crystal & space group & system & theory & remark & result \\
\hline
hexagonal Al1 C1 Nb1 Ti1 & P$\bar{6}$m2 & - & ML-revTPSS & - & E$_{form}$ -0.68 eV atom⁻¹ \\
interface of SrHfO$_{3}$ with Pb$_{0.5}$Ca$_{0.5}$SnO$_{3}$, (001) orientation, at the in-plane lattice constant of KSbO$_{3}$ & - & - & an ML model of a dielectric-dependent hybrid + spin-orbit coupling & this method failed a lab check & VBO (SrHfO$_{3}$ relative to Ca$_{0.5}$Pb$_{0.5}$SnO$_{3}$) -1.18 eV \\
tetragonal Co1 Cu1(001) & P4/nmm & - & ML-RPBE & - & RPBE ΔE$_{ads}$(*O) 0.67 eV \\
Rh(110)/1L-ZrS$_{3}$ & - & - & ML-r²SCAN+rVV10 & - & energy per unit area to separate the interface into unrelaxed slabs 3.53 J m-2 \\
amorphous Zr61La26Hf13 oxide & - & - & ML-r²SCAN & a learned potential made the glass & static dielectric constant 23.9 \\
trigonal O6 Ru1 Sr1 Ta1 & P312 & - & ML-r²SCAN & - & E$_{form}$ -2.45 eV atom⁻¹ \\
Ag2CuVO4 & P1 & Ag on Cu's site, in the growth that favours it most & ML-r²SCAN with HSE06 band edges & further charges may be stable & defect formation energy at mid-gap 0.11 eV \\
Zn3H6C7N10 & P1 & (100) surface, from the bulk band edges & ML-r²SCAN+rVV10 & - & VBM depth below vacuum 6.76 eV \\
orthorhombic Ir2 Ta1 W1 & Pmma & - & ML-r²SCAN & - & estimated E$_{g}$ 0.00 eV \\
AgScSe2 & P-3m1 & N on Se's site, in the growth that favours it most & ML-r²SCAN with HSE06 band edges & further charges may be stable & defect formation energy at mid-gap 1.80 eV \\
K2CsUSe4 & P2/m & - & ML-HSE & - & estimated E$_{g}$ 1.76 eV \\
cubic B3 O6 Sb1 & P2$_{1}$3 & - & ML-HSE & - & estimated E$_{g}$ 6.35 eV \\